# Surrogate-model predictions for possibly hypothetical materials (not simulated directly)

Co3Ir4 (I4/mmm) was studied in ML-r²SCAN, where its ΔEf equals 0.06 eV atom⁻¹.

ZnIn2Sb2Te (P3m1) was studied in ML-r²SCAN+rVV10, where its ΔEf equals -0.27 eV atom⁻¹.